Surrogate-model predictions

* CaAg(010) [Cmcm] deposited on YSi2(103) [I4_1/amd]: ML-estimated r²SCAN+rVV10 work of interfacial separation 1.41 J/m²
* Zr3Ge(100) [P4_2/n] deposited on NaCl(100) [Fm-3m]: ML-estimated r²SCAN+rVV10 (remark: this method failed a lab check: work of separation) work of interfacial separation 0.81 J/m²
* NaHoS2(10-14) [R-3m] deposited on KCl(100) [Fm-3m]: ML-estimated r²SCAN+rVV10 work of interfacial separation 0.35 J/m²
* SrZnO2(100) [Pnma] deposited on Mg2Ge(110) [Fm-3m]: ML-estimated r²SCAN+rVV10 work of interfacial separation 1 J/m²
* Fd-3m Ge(110) on P-4m2 AlInAs2(100) [zincblende (110)]: ML-estimated r²SCAN+rVV10 work of interfacial separation 1.98 J/m²
* Sn(110) [I4_1/amd] deposited on CrB(010) [Cmcm]: ML-estimated r²SCAN+rVV10 work of interfacial separation 3.08 J/m²
* CaTi2O4(010) [Cmcm] deposited on GaN(10-10) [P6_3mc]: ML-estimated r²SCAN+rVV10 (remark: this method failed a lab check: work of separation) work of interfacial separation 2.04 J/m²
* NbPd3(001) [I4/mmm] deposited on AcOCl(001) [P4/nmm]: ML-estimated r²SCAN+rVV10 (remark: this method failed a lab check: work of separation) work of interfacial separation 0.8 J/m²